ML estimates for possibly hypothetical materials (not first-principles results).

β-Al$_{0.75}$In$_{0.25}$GaO$_{3}$/β-(Al$_{0.75}$Ga$_{0.25}$)$_{2}$O$_{3}$ heterojunction (substrate: β-In$_{0.25}$Ga$_{1.75}$O$_{3}$(010))
functional: an ML model of a dielectric-dependent hybrid+SOC
remark: this method failed a lab check
barrier height for electrons going from the first layer to the second layer: 0.87 eV

BiScO$_{3}$/LaAlO$_{3}$ heterojunction (substrate: BaZrO$_{3}$(001))
functional: an ML model of a dielectric-dependent hybrid+SOC
remark: this method failed a lab check
barrier height for electrons going from the first layer to the second layer: 0.95 eV

β-(In$_{0.125}$Ga$_{0.875}$)$_{2}$O$_{3}$/β-AlGaO$_{3}$ heterojunction (substrate: β-AlGaO$_{3}$($\bar{2}$01))
functional: an ML model of a dielectric-dependent hybrid+SOC
remark: this method failed a lab check
barrier height for electrons going from the first layer to the second layer: 1.00 eV

AgNbO$_{3}$/NaTa$_{0.25}$Nb$_{0.75}$O$_{3}$ heterojunction (substrate: Ca$_{0.5}$Pb$_{0.5}$SnO$_{3}$(001))
functional: an ML model of a dielectric-dependent hybrid+SOC
remark: this method failed a lab check
barrier height for electrons going from the first layer to the second layer: 0.34 eV

CaSnO$_{3}$/Ba$_{0.5}$Sr$_{0.5}$TiO$_{3}$ heterojunction (substrate: Ba$_{0.5}$Sr$_{0.5}$Hf$_{0.25}$Sn$_{0.75}$O$_{3}$(001))
functional: an ML model of a dielectric-dependent hybrid+SOC
remark: this method failed a lab check
barrier height for electrons going from the first layer to the second layer: -0.31 eV

β-Ga$_{2}$O$_{3}$/β-AlGaO$_{3}$ heterojunction (substrate: β-Al$_{1.5}$Ga$_{0.5}$O$_{3}$(001))
functional: an ML model of a dielectric-dependent hybrid+SOC
remark: this method failed a lab check
barrier height for electrons going from the first layer to the second layer: 1.04 eV

AgTa0.75Sb0.25O3/SrHf0.25Ti0.75O3 on LaYO3(001)
functional: an ML model of a dielectric-dependent hybrid+SOC
remark: this method failed a lab check
barrier height for electrons going from the first layer to the second layer: 0.01 eV

PbHfO$_{3}$/SrHf$_{0.75}$Sn$_{0.25}$O$_{3}$ heterojunction (substrate: PrScO$_{3}$(001))
functional: an ML model of a dielectric-dependent hybrid+SOC
remark: this method failed a lab check
barrier height for electrons going from the first layer to the second layer: 1.94 eV

RbNbO$_{3}$/BiInO$_{3}$ heterojunction (substrate: SrTiO$_{3}$(001))
functional: an ML model of a dielectric-dependent hybrid+SOC
remark: this method failed a lab check
barrier height for electrons going from the first layer to the second layer: 1.43 eV

LaAl0.5Sc0.5O3/KNbO3 on SrHfO3(001)
functional: an ML model of a dielectric-dependent hybrid+SOC
remark: this method failed a lab check
barrier height for electrons going from the first layer to the second layer: -3.16 eV

NaTa$_{0.25}$Sb$_{0.75}$O$_{3}$/BiGaO$_{3}$ heterojunction (substrate: NdScO$_{3}$(001))
functional: an ML model of a dielectric-dependent hybrid+SOC
remark: this method failed a lab check
barrier height for electrons going from the first layer to the second layer: 0.81 eV

LaGa$_{0.75}$Sc$_{0.25}$O$_{3}$/Ba$_{0.5}$Sr$_{0.5}$HfO$_{3}$ heterojunction (substrate: SrTiO$_{3}$(001))
functional: an ML model of a dielectric-dependent hybrid+SOC
remark: this method failed a lab check
barrier height for electrons going from the first layer to the second layer: -0.96 eV

LaGaO$_{3}$/LaScO$_{3}$ heterojunction (substrate: Sr$_{0.5}$Pb$_{0.5}$SnO$_{3}$(001))
functional: an ML model of a dielectric-dependent hybrid+SOC
remark: this method failed a lab check
barrier height for electrons going from the first layer to the second layer: 0.80 eV

Sr$_{0.5}$Ca$_{0.5}$SnO$_{3}$/YLuO$_{3}$ heterojunction (substrate: BaSn$_{0.5}$Ti$_{0.5}$O$_{3}$(001))
functional: an ML model of a dielectric-dependent hybrid+SOC
remark: this method failed a lab check
barrier height for electrons going from the first layer to the second layer: 3.07 eV

β-(Al$_{0.375}$Ga$_{0.625}$)$_{2}$O$_{3}$/β-(Al$_{0.75}$In$_{0.25}$)$_{2}$O$_{3}$ heterojunction (substrate: β-Al$_{1.25}$In$_{0.5}$Ga$_{0.25}$O$_{3}$($\bar{2}$01))
functional: an ML model of a dielectric-dependent hybrid+SOC
remark: this method failed a lab check
barrier height for electrons going from the first layer to the second layer: 0.47 eV

CaSnO$_{3}$/LaGaO$_{3}$ heterojunction (substrate: SrTiO$_{3}$(001))
functional: an ML model of a dielectric-dependent hybrid+SOC
remark: this method failed a lab check
barrier height for electrons going from the first layer to the second layer: 1.26 eV